Estimated by a model fitted to DFT

R32 Ni3Se2(01-12) on Cmcm TiSi2(010)
functional: ML-predicted r2SCAN+rVV10
work of separation: 2.16 J/m2

hexagonal La(0001) on a Be(0001) substrate
functional: ML-predicted r2SCAN+rVV10
work of separation: 2.79 J/m2

CuAu$_3$(100) on a ZnP$_2$(001) substrate
functional: ML-predicted r2SCAN+rVV10
remark: this method failed a lab check: work of separation
work of separation: 1.57 J/m2

P63/mmc Mg(10-10) on P6/mmm LaZn5(0001)
functional: ML-predicted r2SCAN+rVV10
work of separation: 2.27 J/m2

PtSn$_2$(110) on a HfSiO$_4$(101) substrate
functional: ML-predicted r2SCAN+rVV10
remark: this method failed a lab check: work of separation
work of separation: 0.88 J/m2

RuAl(100) on a PtSe$_2$(0001) substrate
functional: ML-predicted r2SCAN+rVV10
work of separation: 2.46 J/m2

TiH$_2$(101) on a Mg$_3$Sb$_2$(10-11) substrate
functional: ML-predicted r2SCAN+rVV10
remark: this method failed a lab check: work of separation
work of separation: 0.83 J/m2

GaP(110) on a NaTmS$_2$(10-14) substrate
functional: ML-predicted r2SCAN+rVV10
work of separation: 0.66 J/m2

P63/mmc NiSb(10-11) on P42/mnm CoGa3(001)
functional: ML-predicted r2SCAN+rVV10
work of separation: 2.64 J/m2

Er(10-11) on a VNi$_3$(101) substrate
functional: ML-predicted r2SCAN+rVV10
work of separation: 4.19 J/m2

Pd$_3$Sn(110) on a Mo$_3$Al$_2$C(110) substrate
functional: ML-predicted r2SCAN+rVV10
work of separation: 4.17 J/m2

GaSb(111)A on an Ag$_2$BaS$_2$(0001) substrate
functional: ML-predicted r2SCAN+rVV10
work of separation: 0.74 J/m2

Ir(001)–Ta-terminated Ta$_2$B(001) interface
functional: ML-predicted r2SCAN+rVV10
remark: this method has passed no lab check, and failed one on pairs that react
work of separation: 6.57 J/m2

CoSi$_2$(111) on a RuAl$_2$(111) substrate
functional: ML-predicted r2SCAN+rVV10
remark: this method failed a lab check: work of separation
work of separation: 2.75 J/m2

Mg(10-11) on a PtSi(100) substrate
functional: ML-predicted r2SCAN+rVV10
work of separation: 2.47 J/m2

Pa(110) on a SrZn$_2$As$_2$(0001) substrate
functional: ML-predicted r2SCAN+rVV10
remark: this method failed a lab check: work of separation
work of separation: 2.27 J/m2